## amorphous SiO2/HfO2 with an oxide layer of 75% Sr and 25% Mg
ML-r2SCAN results
remark: a learned potential made the glass; this method failed a lab check; the HfO2 is largely crystalline
threshold-voltage change (ΔV$_{TH}$): -1.007 V

## (Tc,Ta)O$_x$-inserted amorphous SiO$_2$/HfO$_2$ (inserted cations: 75% Tc, 25% Ta)
ML-r2SCAN results
remark: a learned potential made the glass; this method failed a lab check; the HfO2 is largely crystalline
threshold-voltage change (ΔV$_{TH}$): -0.197 V

## amorphous SiO2/HfO2 with an oxide layer of 75% Li and 25% Sc
ML-r2SCAN results
remark: a learned potential made the glass; this method failed a lab check; the HfO2 is largely crystalline
threshold-voltage change (ΔV$_{TH}$): -0.715 V

## (La,Mo)O$_x$-inserted amorphous SiO$_2$/HfO$_2$ (inserted cations: 75% La, 25% Mo)
ML-r2SCAN results
remark: a learned potential made the glass; this method failed a lab check; the HfO2 is largely crystalline
threshold-voltage change (ΔV$_{TH}$): -0.517 V

## (Sc,Tc)O$_x$-inserted amorphous SiO$_2$/HfO$_2$ (inserted cations: 75% Sc, 25% Tc)
ML-r2SCAN results
remark: a learned potential made the glass; this method failed a lab check; the HfO2 is largely crystalline
threshold-voltage change (ΔV$_{TH}$): -0.215 V

## amorphous SiO2/HfO2 with an oxide layer of 75% Y and 25% Te
ML-r2SCAN results
remark: a learned potential made the glass; this method failed a lab check; the HfO2 is largely crystalline
threshold-voltage change (ΔV$_{TH}$): -0.432 V

## (Tl,Tm)O$_x$-inserted amorphous SiO$_2$/HfO$_2$ (inserted cations: 75% Tl, 25% Tm)
ML-r2SCAN results
remark: a learned potential made the glass; this method failed a lab check; the HfO2 is largely crystalline
threshold-voltage change (ΔV$_{TH}$): -0.980 V

## amorphous SiO2/HfO2 with an oxide layer of P
ML-r2SCAN results
remark: a learned potential made the glass; this method failed a lab check; the HfO2 is largely crystalline
threshold-voltage change (ΔV$_{TH}$): -0.478 V

## (Mo,Tc)O$_x$-inserted amorphous SiO$_2$/HfO$_2$ (inserted cations: 75% Mo, 25% Tc)
ML-r2SCAN results
remark: a learned potential made the glass; this method failed a lab check; the HfO2 is largely crystalline
threshold-voltage change (ΔV$_{TH}$): -0.226 V

## amorphous SiO2/HfO2 with an oxide layer of 50% Ge and 50% Zr
ML-r2SCAN results
remark: a learned potential made the glass; this method failed a lab check; the HfO2 is largely crystalline
threshold-voltage change (ΔV$_{TH}$): -0.083 V

## (Ra,Cs)O$_x$-inserted amorphous SiO$_2$/HfO$_2$ (inserted cations: 75% Ra, 25% Cs)
ML-r2SCAN results
remark: a learned potential made the glass; this method failed a lab check; the HfO2 is largely crystalline
threshold-voltage change (ΔV$_{TH}$): -1.472 V

## amorphous SiO2/HfO2 with an oxide layer of 50% Dy and 50% V, at 10.9×10¹⁴ cations/cm²
ML-r2SCAN results
remark: a learned potential made the glass; this method failed a lab check; the HfO2 is largely crystalline
threshold-voltage change (ΔV$_{TH}$): -0.222 V